Machine-learning estimates, not calculations

compound; functional; remark; interfacial work of separation [J m⁻²]
P21/c As2S3(010) on Pnma SrHfO3(001); estimated r²SCAN+rVV10; -; 0.6
Im-3m Mo(100) on F-43m GaAs(110); estimated r²SCAN+rVV10; this method failed a lab check: work of separation; 2.9
film of HfMo₂ (111) on Te₄O₉ (0001); estimated r²SCAN+rVV10; this method failed a lab check: work of separation; 5.9
film of Ba₂Nb₅O₉ (001) on Hf₂Si (101); estimated r²SCAN+rVV10; -; 2.2
film of Cu₂ZnGeS₄ (001) on GaP (110); estimated r²SCAN+rVV10; -; 0.6
film of SrAs (101̄0) on CaGa₂As₂ (101̄4); estimated r²SCAN+rVV10; -; 1
film of TaNi₃ (001) on MgO (100); estimated r²SCAN+rVV10; this method failed a lab check: work of separation; 1.1
film of SnSe (100) (Pnma) on AgInTe₂ (110); estimated r²SCAN+rVV10; -; 0.3